Approximate values from a learned model.

According to ML-r2SCAN, intermetallic Tb2PrCo3Ni3 in P-62m has a G of 35.8 GPa.